a film of LaIr2 on gallium nitride (0001) was studied in ML-DFT (r2SCAN), where its interface energy equals 1.3 J/m².
Within ML-DFT (PBEsol), Zn2Sn2As3P(103) in No. 99 is found to have an E_vac − E_F of 4.8 eV.
Within ML-DFT (r2SCAN), the (40-1) facet of lanthanum magnesium indium silicide (La3Mg3In7Si8) in No. 15 is found to have an E_vac − E_F of 3.9 eV.
Within ML-DFT (r2SCAN), the (010) facet of barium calcium arsenide (Ba2CaAs2) in No. 72 is found to have an E_vac − E_VBM of 2.9 eV.
Within ML-DFT (r2SCAN), the (100) facet of niobium ruthenium boride (Nb3Ru5B2) in No. 127 is found to have an E_vac − E_F of 4.3 eV.
Within ML-r2SCAN+rVV10 with HSE06 band edges, hexagonal nickel arsenide (10-10) on trigonal lanthanum oxysulfide (0001) (remark: this method failed a lab check) is found to have an n-type Schottky barrier of 2.1 eV.
Within ML-r2SCAN+rVV10, diplatinum silicide (100) (ThH2 type) covered by cobalt(0001) (remark: this method failed a lab check) is found to have a work of separation W_sep of 3.6 J/m².
Within ML-DFT (r2SCAN), SbCuPtS3(001) in No. 19 (from the bulk band edges) is found to have an E_vac − E_VBM of 5.2 eV.
RaAl2Si2O8 in No. 147 was studied in ML-DFT (r2SCAN), where its effective hole mass equals 8 m_e.
magnesium titanate (0001) (ilmenite type) covered by sodium(110) was studied in ML-r2SCAN+rVV10 with HSE06 band edges, where its n-type Schottky barrier equals 0.6 eV.
Within ML-DD-RSH-CAM, substitutional Pd on the Sr site in Sr2InGeN in No. 11 (remark: further charges may be stable) is found to have a (0/-) defect level above the top of the valence band of 0.2 eV.
InAs1−xPx (x = 0.4375)/InxAl1−xSb (x = 0.875), pseudomorphic on GaP(110) was studied in ML-HSE06+SOC (remark: this method failed a lab check), where its valence band step from In0.875Al0.125Sb to InAs0.5625P0.4375 equals -1.2 eV.